Within ML-r²SCAN, ScY (Fm-3m, No. 225) is found to have a modulus of rigidity of 25.9 GPa.
Within an ML model of the study of a defect (r2SCAN, against HSE06's band edges), a cobalt interstitial defect in La2O3 (P-3m1, No. 164) (remark: further charges may be stable) is found to have a formation energy of the defect with the Fermi level at mid-gap, under growth conditions that favour it of 2.60 eV.
a-La–Al–Ta–Te–O (13.1 at.% La, 9.9 at.% Al, 9.9 at.% Ta, 2.5 at.% Te and 64.5 at.% O) was studied in ML-r²SCAN (remark: a learned potential made the glass), where its formation energy equals -3.21 eV atom⁻¹.
The (131) face of MnAu3Sn4 (Cmce, No. 64) was studied in ML-RPBE, where its RPBE adsorption energy of C equals 3.80 eV.